Formula  Method  Remark  Threshold shift [V]
amorphous SiO2/HfO2 with an oxide layer of 75% Li and 25% Ti  ML-r2SCAN  a learned potential made the glass; this method failed a lab check; the HfO2 is largely crystalline  -0.780
a-SiO2/(Sc,Zr)Ox/a-HfO2 (Sc:Zr = 50:50 in the interlayer)  ML-r2SCAN  a learned potential made the glass; this method failed a lab check; the HfO2 is largely crystalline  -0.088
a-SiO2/(Sr,Y)Ox/a-HfO2 (Sr:Y = 50:50 in the interlayer)  ML-r2SCAN  a learned potential made the glass; this method failed a lab check; the HfO2 is largely crystalline  -0.839
a-SiO2/(Ti,Th)Ox/a-HfO2 (Ti:Th = 75:25 in the interlayer)  ML-r2SCAN  a learned potential made the glass; this method failed a lab check; the HfO2 is largely crystalline  -0.137
amorphous SiO2/HfO2 with an oxide layer of 75% Be and 25% Ce  ML-r2SCAN  a learned potential made the glass; this method failed a lab check; the HfO2 is largely crystalline  -0.150
amorphous SiO2/HfO2 with an oxide layer of 50% Ga and 50% La  ML-r2SCAN  a learned potential made the glass; this method failed a lab check; the HfO2 is largely crystalline  -0.357
a-SiO2/(Pb,Zr)Ox/a-HfO2 (Pb:Zr = 50:50 in the interlayer)  ML-r2SCAN  a learned potential made the glass; this method failed a lab check; the HfO2 is largely crystalline  -0.528
a-SiO2/(Sn,Ta)Ox/a-HfO2 (Sn:Ta = 75:25 in the interlayer)  ML-r2SCAN  a learned potential made the glass; this method failed a lab check; the HfO2 is largely crystalline  -0.092